Machine-learning estimates (not calculations):

Formula & Method & Remark & Formation energy per atom [eV per atom] \\
\hline
Co$_{36}$Fe$_{41}$P$_{23}$ glass & ML-r2SCAN & a learned potential made the glass & -0.15 \\
Ti$_{0.92}$Ba$_{0.08}$O$_{1.92}$ glass & ML-r2SCAN+rVV10 & a learned potential made the glass & -3.33 \\